Surrogate-model predictions for real and hypothetical materials (not calculations)

ML-r2SCAN+rVV10 predicts that Hf1 In1 Li1 Se4 [I-4] has a mean κ_lat at 300 K with no phonon–isotope scattering (r2SCAN phonon BTE) of 2.22 W/m-K.
an ML model of the study of a defect (r2SCAN, against HSE06's band edges) predicts that a P(i) center in ordered Ta0.5Nb0.5O2 [C2/m] (remark: further charges may be stable) has an energy of formation of the defect with the Fermi energy at the gap centre, in the growth limit that favours it of 3.38 eV.
ML-r²SCAN gives C2 Cr3 [Cmcm] an unscreened plasma frequency of 2.66 eV.
ML-r²SCAN predicts that Cd1 Ge1 Na2 O4 [I-42m] has a high-frequency dielectric constant of 3.09.
ML-r2SCAN+rVV10 predicts that hexagonal CaAgP(10-10)/tetragonal BaTiO3(110) (remark: this method failed a lab check) has an interface separation energy of 1.40 J/m2.
ML-r2SCAN+D3 gives non-crystalline GaAs (atomic ratio Ga:As = 89:11) (remark: a learned potential made the glass) a predicted electronic gap not counting tail states of 1.74 eV.
ML-r2SCAN with hybrid band edges gives 4H-SiC covered by Sc0.6Tb0.4O1.5 (remark: a learned potential made the glass; this method failed a lab check; 4f levels left out) a conduction-band offset (Sc0.6Tb0.4O1.5 minus 4H-SiC) of 0.31 eV.
ML-r2SCAN with HSE06's shift gives amorphous N oxynitride with 45% N (remark: a learned potential made the glass; this method failed a lab check) a predicted Tauc gap of 4.34 eV.
ML-r2SCAN+rVV10 gives cubic LiCl(100)/cubic ZrC(100) (remark: this method failed a lab check) an interface separation energy of 0.48 J/m2.
ML-r2SCAN+rVV10 predicts that the (113) facet of Al19 Cu4 Ti3 Zr2 [P4/mmm] has a surface energy γ of 1.65 J/m2.
ML-r2SCAN+rVV10 predicts that the (001) facet of Cs1 Y7 [C2/m] has an E_vac − E_F of 2.22 eV.
ML-r²SCAN gives the (201) facet of Fe1 Rh6 Ti3 [P21/m] an E_vac − E_F of 4.45 eV.